1. MnRu4Al3 in R-3: ML-r²SCAN estimated E_gap 0.0 eV
2. Cu3Mg2TaO6 in C2/m, neutral O vacancy, O-rich: ML-r²SCAN+U E_form 5.3 eV
3. single-layer ZrS2/NbSe2: ML-r²SCAN+rVV10 with HSE06 band edges (remark: this method failed a lab check) n-type Schottky barrier height 0.7 eV
4. PbTi0.5Sn0.5O3/LaInO3 interface, coherently strained to (001)-oriented KNbO3: an ML model of a dielectric-dependent hybrid with spin–orbit coupling (remark: this method failed a lab check) conduction band offset of the second layer with respect to the first layer 1.2 eV
5. Te-S-Ge glass (15 at.% S and 10 at.% Ge, balance Te): ML-r²SCAN+rVV10 (remark: a learned potential made the glass) density 5.2 g/cm^3
6. AsOBr(0 0 1) surface in C2, from the bulk band edges: ML-HSE06 ionisation energy 6.8 eV
7. PdB2 in R-3m: ML-PBEsol heat of formation 0.0 eV per atom
8. Ta (110)/Sr-terminated SrHfO3 (101) (orthorhombic perovskite structure) stack: ML-r²SCAN+rVV10 with HSE06 band edges n-type Schottky barrier height 1.2 eV
9. NiAl (110)/TiAl-terminated Ti3AlN (001) (antiperovskite structure) stack: ML-r²SCAN+rVV10 (remark: this method failed a lab check) work of separation W_sep 3.0 J m⁻²
10. crystalline V3Ir/amorphous HfO2 gate stack: ML-r²SCAN (remark: a learned potential made the glass; this method failed a lab check) EWF 4.0 eV
11. ScZnGe in P-62m: ML-r²SCAN (remark: without LO-TO splitting) highest optical phonon frequency at Γ 265 cm-1
12. SrSn0.5Hf0.5O3/KSbO3 interface, coherently strained to (001)-oriented SrTiO3: an ML model of a dielectric-dependent hybrid with spin–orbit coupling (remark: this method failed a lab check) valence band offset of the first layer with respect to the second layer -0.1 eV
13. V3Si on top of β-Ga2O3 (001): ML-r²SCAN with HSE06 band edges (remark: this method failed a lab check) n-type Schottky barrier height 0.1 eV
14. ScBO3 in Cmcm, temperature: 300: ML-r²SCAN isotope-pure κph at room temperature, averaged over directions (BTE, r2SCAN) 16 W/(m K)
15. Sr2Y2Al3TaO12 in P1: ML-r²SCAN me* 3 m0
16. CuBi3Pd2S9 in Pnma, temperature: 300: ML-r²SCAN+rVV10 isotope-pure κph at room temperature, averaged over directions (BTE, r2SCAN) 1.6 W/(m K)
17. ε-In2S3, indium diffusing interstitially, ion charge: 3, path: the easiest: ML-r²SCAN on a learned potential's paths migration barrier Em 1.2 eV
18. CsHg2O2 in P-1: ML-r²SCAN estimated E_gap 1.8 eV
19. Sb in R-3m, dilute Ru impurity: ML-r²SCAN+rVV10 enthalpy of dissolution of the solute from its elemental form 1.3 eV
20. CdTe/Mg0.5625Cd0.4375Te interface, coherently strained to (110)-oriented CdTe: ML-HSE06 with spin–orbit coupling (remark: this method failed a lab check) conduction band offset of the second layer with respect to the first layer 0.5 eV
21. V2AuAl in I4/mmm: ML-r²SCAN (remark: without LO-TO splitting) highest optical phonon frequency at Γ 306 cm-1
22. MgGaAlS4 in I-4: ML-r²SCAN ε∞ (r2SCAN) 4.5
23. Cs3RbPu2I9 in Fmmm: ML-r²SCAN+U intraband plasma frequency 0.3 eV
24. GdAgSn(11-21) surface in P-62m: ML-r²SCAN E_ads(H) from r2SCAN -0.8 eV